Values estimated by a neural network (not calculations)

ML-DD-RSH-CAM run on Cs₆K₉Pr₄Np₃O₂₄ (C2/m), point defect Oᵢ (remark: further charges may be stable; 4f levels left out) finished: charge-state transition level (0/+1) referenced to the VBM = 1.84 eV
ML-r2SCAN meta-GGA run on H₂GeN₂ (I4/mmm) (remark: without LO-TO splitting) finished: ω_max(Γ) = 3589 cm-1
ML-r2SCAN+rVV10 run on amorphous Sn3Se97 (remark: a learned potential made the glass) finished: formation energy per atom = 0.06 eV/atom
ML-HSE06+SOC run on In0.4375Al0.5625As/In0.6875Al0.3125P on GaAs(110) (remark: this method failed a lab check) finished: valence-band edge of In₀.₄₃₇₅Al₀.₅₆₂₅As above that of In₀.₆₈₇₅Al₀.₃₁₂₅P = 0.42 eV
ML-r2SCAN meta-GGA run on PdPtZn₄ (C2/m) finished: intrinsic resistivity at 300 K = 7.3 μΩ-cm
ML-r2SCAN meta-GGA run on Y₃Ni₂₀B₆ (Fm-3m), Ni–Y antisite pair, charge: 0 finished: energy cost of swapping two nearby atoms = 1.96 eV
ML-r2SCAN meta-GGA run on Ba₂₄Mg₁₆In₅Ge₁₀ (Pbam) finished: K_0 = 25.6 GPa
ML-r2SCAN with HSE06 band edges run on AlGaN₂(0001) covered by ErAs (remark: this method failed a lab check; 4f levels left out) finished: Φ_Bn = 1.40 eV
ML-HSE06 hybrid DFT run on Y3ScTe6 (Ia-3), N on Te's site (remark: further charges may be stable) finished: charge-state transition level (-1/0) referenced to the VBM = 0.06 eV
ML-r2SCAN+D3 run on non-crystalline Ga–Sb–Se (29 at.% Ga, 18 at.% Sb and 53 at.% Se) (remark: a learned potential made the glass) finished: predicted bandgap without tail states = 1.68 eV
ML-r2SCAN meta-GGA run on InAlP₂(001) covered by VRh₃ finished: interface energy = -0.08 J m-2
ML-r2SCAN+rVV10 run on Al(111)/BaWO₄(101) (scheelite type) (remark: this method failed a lab check) finished: work of separation = 0.49 J m-2